Calculated results with some random noise added

## monoclinic HfO2 (P21/c), La on Hf's site next to N on O's site
approximate DFT-HSE06 results
remark: La_Hf–N_O(+5) may not be converged; N_O(+5) may not be converged
binding energy of the complex for (La_Hf–N_O) (q = +5) from La_Hf (q = 0) + N_O (q = +5) (energy cost of separating the pair): 1.64 eV

## ordered Hf0.5Zr0.5O2 (Pc), v_Hf–F_O, alloy with ordered site occupancy
approximate DFT-HSE06 results
remark: the host may rearrange around F_O–v_Hf(0); F_O–v_Hf can rearrange into a lower defect; the host may rearrange around v_Hf(-1); v_Hf can rearrange into a lower defect
binding energy of the complex for (F_O–v_Hf) (q = 0) from F_O (q = +1) + v_Hf (q = -1) (energy cost of separating the pair): 0.82 eV

## gallium nitride (GaN) (P63mc), Zr_i migration, wurtzite, q=+2
approximate DFT-r2SCAN results
migration energy in the (0 0 1) plane: 1.77 eV

## 4H-silicon carbide, H_i–O_C
approximate DFT-HSE06 results
binding energy of the complex for neutral pair from neutral constituents (energy cost of separating the pair): 2.02 eV

## diamond cubic silicon, O_i–Li_i
approximate DFT-HSE06 results
binding energy of the complex for (Li_i–O_i) (q = +1) from Li_i (q = +1) + O_i (q = 0) (energy cost of separating the pair): 0.43 eV

## α-alumina, H_i–Ge_Al
approximate DFT-HSE06 results
binding energy of the complex for (Ge_Al–H_i) (q = 0) from Ge_Al (q = +1) + H_i (q = -1) (energy cost of separating the pair): 1.44 eV